Estimated by a model fitted to DFT

[ML-r²SCAN+rVV10] Mo(110) on an Al-terminated Nb2AlC(0001) substrate (remark: this method has passed no lab check, and failed one on pairs that react): work of separation (WoS) = 4.36 J/m^2
[ML-r²SCAN+rVV10] trigonal PtSe2(0001) grown on hexagonal K3As(0001) (remark: this method failed a lab check: work of separation): work of interfacial separation = 0.56 J/m^2
[ML-r²SCAN+rVV10] B2 SmRh(110) grown on α-V3S(101): work of interfacial separation = 3.02 J/m^2
[ML-r²SCAN+rVV10] SiO2(001) [I-42d] grown on hexagonal BaNiO3(11-20): work of interfacial separation = 2.67 J/m^2
[ML-r²SCAN+rVV10] TiN(001) on Si3N4(10−10) (α-silicon nitride structure) (remark: this method failed its lab check): work of separation (WoS) = 1.67 J/m^2
[ML-r²SCAN+rVV10] orthorhombic Pd3Te2(021) grown on face-centered cubic Au(100): work of interfacial separation = 1.99 J/m^2
[ML-r²SCAN+rVV10] R-3m B13C2(0001) on P4/nmm NdOBr(001) (remark: this method failed a lab check: work of separation): work of interfacial separation = 0.43 J/m^2
[ML-r²SCAN+rVV10] hexagonal Tc(0001) grown on cubic perovskite RbGeI3(110) (remark: this method failed a lab check: work of separation): work of interfacial separation = 1.45 J/m^2
[ML-r²SCAN+rVV10] Al(111) on a MoC(10−11) substrate (remark: this method has passed no lab check, and failed one on pairs that react): work of separation (WoS) = 3.36 J/m^2
[ML-r²SCAN+rVV10] NaCl-type PaN(100) grown on body-centered cubic W(110): work of interfacial separation = 3.25 J/m^2
[ML-r²SCAN+rVV10] R-3m RbSmS2(11-20) on P63mc CdBr2(0001) [4H polytype]: work of interfacial separation = 0.26 J/m^2
[ML-r²SCAN+rVV10] FeB-type ZrGe(001) grown on cubic Rb2PtCl6(111) (remark: this method failed a lab check: work of separation): work of interfacial separation = 0.92 J/m^2
[ML-r²SCAN+rVV10] orthorhombic TiSi(110) grown on hexagonal BaAg5(11-21): work of interfacial separation = 1.83 J/m^2
[ML-r²SCAN+rVV10] rhombohedral RbLaO2(0001) grown on 6H SiC(0001)B: work of interfacial separation = 0.89 J/m^2
[ML-r²SCAN+rVV10] hexagonal CrSb(10-10) grown on cubic NiAl(110): work of interfacial separation = 2.02 J/m^2
[ML-r²SCAN+rVV10] tetragonal MoSi2(110) grown on rhombohedral Bi3Se4(0001): work of interfacial separation = 1.28 J/m^2
[ML-r²SCAN+rVV10] hexagonal LaZn5(11-21) grown on orthorhombic Ca2Sn(100) (remark: this method failed a lab check: work of separation): work of interfacial separation = 1.49 J/m^2
[ML-r²SCAN+rVV10] tetragonal Ta2Si(211) grown on face-centered cubic Pd(100): work of interfacial separation = 4.86 J/m^2
[ML-r²SCAN+rVV10] CsCl-type TiTc(110) grown on hexagonal Ru(0001): work of interfacial separation = 5.47 J/m^2
[ML-r²SCAN+rVV10] cubic HfN(100) grown on hexagonal BaAg5(10-10): work of interfacial separation = 1.7 J/m^2
[ML-r²SCAN+rVV10] cubic Fe(110) grown on cubic SrTe(100) (remark: this method failed a lab check: work of separation): work of interfacial separation = 1.13 J/m^2
[ML-r²SCAN+rVV10] Sc(0001) on a TiAl-terminated Ti3AlN(001) substrate (remark: this method has passed no lab check, and failed one on pairs that react): work of separation (WoS) = 3.03 J/m^2
[ML-r²SCAN+rVV10] hexagonal Zr5Si3(0001) grown on tetragonal La2O2Te(101) (remark: this method failed a lab check: work of separation): work of interfacial separation = 1.62 J/m^2
[ML-r²SCAN+rVV10] fcc Cu(110) grown on monoclinic PbTi3O7(100) (remark: this method failed a lab check: work of separation): work of interfacial separation = 1.02 J/m^2